A fitted model's guesses for materials that may not exist:

When orthorhombic CaCu5Si2 (space group No. 71) is calculated with ML-r²SCAN, the estimated band-gap energy is 0.00 eV. When monoclinic K2H4TeO6 (space group No. 15) is calculated with ML-r2SCAN+rVV10, the estimated band-gap energy is 3.67 eV. When monoclinic LiCdAuSiSe2S2 (space group No. 4) is calculated with ML-r²SCAN, the estimated band-gap energy is 2.27 eV. We ran ML-r²SCAN on CuLaNbVO6 (space group P21) and found that its estimated band-gap energy is 0.37 eV. When monoclinic I8H15Cl3CaN2 (space group No. 9) is calculated with ML-r2SCAN+rVV10, the estimated band-gap energy is 2.93 eV. We ran ML-r²SCAN on hexagonal Ce15ZrAl8Cu16 (space group No. 186) and found that its estimated band-gap energy is 0.00 eV. We ran ML-r²SCAN on HfZr2Mg2Pd2Sb4 (space group Pm) and found that its estimated band-gap energy is 0.00 eV. When tetragonal Mn5CuGa4 (space group No. 123) is calculated with ML-r²SCAN, the estimated band-gap energy is 0.00 eV. When orthorhombic Pb2ReO4 (space group No. 55) is calculated with ML-TASK, the estimated band-gap energy is 0.60 eV. When ZrCr3Al2Ge2 (space group P3m1) is calculated with ML-r²SCAN, the estimated band-gap energy is 0.00 eV. When trigonal AgInMo2O8 (silver indium molybdate) (space group No. 164) is calculated with ML-r²SCAN, the estimated band-gap energy is 3.50 eV. We ran ML-r²SCAN on monoclinic AgAs2O6 (space group No. 15) and found that its estimated band-gap energy is 0.57 eV. When cubic La(Se2)Cl (space group No. 196) is calculated with ML-r²SCAN, the estimated band-gap energy is 1.70 eV. We ran ML-r²SCAN on orthorhombic Rb4KAgO3 (space group No. 71) and found that its estimated band-gap energy is 1.60 eV. When orthorhombic YPdRuO5 (space group No. 58) is calculated with ML-r²SCAN, the estimated band-gap energy is 0.06 eV. We ran ML-r2SCAN+rVV10 on triclinic MoGe3O8 (space group No. 2) and found that its estimated band-gap energy is 0.66 eV.